A fitted model's guesses for real and hypothetical materials (not calculations):

Q: What does ML-r²SCAN give for crystalline MnBa on amorphous HfO2 with 7 O/nm² between them (remark: a learned potential made the glass)?
A: The work per unit area to separate the interface without relaxation is 2.64 J m⁻².

Q: What does ML-r²SCAN give for the v_{Pt}× defect in monoclinic PtPdHg4Sc2Tm2 [Pm] (Pt-rich growth conditions)?
A: The defect formation enthalpy ΔH_f is 2.63 eV.